Approximate values: calculated results with some random noise added.

According to approximate r2SCAN, the lowest obtained energy ΔE_min at 4.06 Å defect spacing and charge +2, measured from the closest-pair configuration for the F_O-F_O complex in ZrSiO4 (No. 141) equals about -0.22 eV.
Question: For the F_O-Ti_Hf complex in HfSiO4 (No. 141), what is the lowest obtained energy ΔE_min at 4.89 Å defect spacing and charge +1, measured from the closest-pair configuration in approximate r2SCAN? Answer: 0.3 eV.
Evaluating the lowest obtained energy ΔE_min at 4.24 Å defect spacing and charge +1, measured from the closest-pair configuration for the Y_Ti-v_O complex in anatase TiO2 (remark: Y_Ti–v_O(+1) is lower with its parts further apart) with approximate r2SCAN gives about 0.00 eV.
According to approximate r2SCAN, the lowest obtained energy ΔE_min at 3.23 Å defect spacing and charge +1, measured from the closest-pair configuration for the As_N-Sn_Ga complex in GaN equals about -0.46 eV.
Going by approximate r2SCAN, the lowest obtained energy ΔE_min at 4.55 Å defect spacing and charge -2, measured from the closest-pair configuration for the N_O-N_O complex in ZrSiO4 (No. 141) should be about -0.5 eV.
Based on approximate r2SCAN, the lowest obtained energy ΔE_min at 4.54 Å defect spacing and charge -4, measured from the closest-pair configuration for the Ba_Hf-Ca_Hf complex in monoclinic HfO2 is estimated at 0.10 eV.
Question: For the Ge_Si-Hf_Si complex in beta-Si3N4, what is the lowest obtained energy ΔE_min at 3.89 Å defect spacing and charge 0, measured from the closest-pair configuration in approximate r2SCAN? Answer: about -0.34 eV.
The approximate r2SCAN functional places the lowest obtained energy ΔE_min at 4.56 Å defect spacing and charge -2, measured from the closest-pair configuration for Ga on Zr's site next to Ga on Zr's site in monoclinic ZrO2 (P21/c) at 0.21 eV.
At the approximate r2SCAN level, the lowest obtained energy ΔE_min at 4.57 Å defect spacing and charge 0, measured from the closest-pair configuration for the F_O-N_O complex in cubic Y2O3 (No. 206) is -0.15 eV.
Approximate r2SCAN | Nb on Hf's site next to a vacancy of O in monoclinic HfO2 (P21/c) | lowest obtained energy ΔE_min at 3.73 Å defect spacing and charge +3, measured from the closest-pair configuration | 0.1 eV
For Al on Ge's site next to F on O's site in α-quartz GeO2 (P3121), the lowest obtained energy ΔE_min at 3.63 Å defect spacing and charge 0, measured from the closest-pair configuration expected from approximate r2SCAN is 0.98 eV.
Result for the Ca_Y-v_O complex in cubic Y2O3, approximate r2SCAN level, lowest obtained energy ΔE_min at 4.19 Å defect spacing and charge +1, measured from the closest-pair configuration: about 0.48 eV.
Density functional theory with approximate r2SCAN puts the lowest obtained energy ΔE_min at 4.87 Å defect spacing and charge 0, measured from the closest-pair configuration for the F_O-Sc_Hf complex in monoclinic HfO2 at 0.1 eV.
Note on the Lu_Hf-v_O complex in baddeleyite-type HfO2: lowest obtained energy ΔE_min at 4.77 Å defect spacing and charge +1, measured from the closest-pair configuration with approximate r2SCAN is about 0.38 eV.
Note on Cl on O's site next to Li on Zn's site in wurtzite ZnO (P63mc): lowest obtained energy ΔE_min at 3.79 Å defect spacing and charge 0, measured from the closest-pair configuration with approximate r2SCAN is about 0.17 eV.
The lowest obtained energy ΔE_min at 2.52 Å defect spacing and charge 0, measured from the closest-pair configuration for the Ge_C-Sn_C complex in diamond (C) (remark: Ge_C–Sn_C(0) may not be converged), according to approximate r2SCAN, is about -3.45 eV.
